Estimates, from a fitted model

For each compound: ML-estimated Young modulus [GPa]; ML-estimated bulk modulus [GPa]; ML-estimated thermal conductivity [W/(m K)]; ML-estimated atomic volume [Å³/atom]; ML-estimated melting point [K]
HfNiSb = 159 131 11.0 17.4 1785
In2BaAl2Se7 = 45.5 33.5 0.55 28 1291
Sm₄Tl = 57 44.9 6.6 31 1369
Sc₀.₉Yb₁.₁Si₂O₇ = 199 157 4.70 12.1 2175
In₁.₉₈Fe₀.₀₂O₃ (Ia3̄) = 172 186 11.3 12.9 2089
Hf0.03Zr0.97C0.94 = 399 223 31.6 13.3 3649
SrGa4Se7 = 55 40.4 0.70 25 1260
GaAsSe₃ = 36.7 25.7 1.33 26 823
TbCu₄Cd = 121 103 34.9 15.7 1227
Ir4C3 = 267 304 21.2 11.5 1698
Zr2V8C9O = 379 243 16.2 10.2 2600
HfNbMoTiZrC5 = 439 254 14.6 11.6 2935
Yb₂ZnSi₂ = 108 84 10.1 19.8 1541
ZrNbVN₃ = 386 265 13.7 10.5 2456
Mn(FeB)2 = 315 217 20.6 9.0 1794
HfSi₀.₈Ti₃.₂NC₄ (Fm3̄m) = 408 233 19.7 10.7 2697